Estimates for ideal, clean interfaces

* Pd(111) on Ba<sub>2</sub>HfS<sub>4</sub>(110): surrogate r²SCAN+rVV10 (remark: this method failed a lab check: work of separation) work of interfacial separation 1.7 J m⁻²
* NbB(111) on Y<sub>3</sub>Ge<sub>5</sub>(011): surrogate r²SCAN+rVV10 work of interfacial separation 3 J m⁻²
* Pnma Ir2Si(010) on I4/mcm Cr5B3(101): surrogate r²SCAN+rVV10 work of interfacial separation 5.1 J m⁻²
* MoN(10-10) on ScPd<sub>3</sub>(100): surrogate r²SCAN+rVV10 work of interfacial separation 3.6 J m⁻²
* I4/mmm VNi3(101) on F-43m GaP(111)B: surrogate r²SCAN+rVV10 (remark: this method failed a lab check: work of separation) work of interfacial separation 3.6 J m⁻²
* Pt<sub>3</sub>Ge<sub>2</sub>(100) on Cu<sub>2</sub>GeS<sub>3</sub>(010): surrogate r²SCAN+rVV10 (remark: this method failed a lab check: work of separation) work of interfacial separation 1.8 J m⁻²
* BaBiO<sub>3</sub>(111) on Cu<sub>2</sub>O(110): surrogate r²SCAN+rVV10 work of interfacial separation 1.5 J m⁻²
* SiTe<sub>2</sub>(10-10) on GaSb(110): surrogate r²SCAN+rVV10 (remark: this method failed a lab check: work of separation) work of interfacial separation 0.5 J m⁻²